Estimates for ideal, clean interfaces

B2 SmRh (111) on a cubic PbSe (100) substrate
functional: estimated r2SCAN+rVV10
remark: this method failed a lab check: work of separation
work of separation per unit area: 1.81 J/m²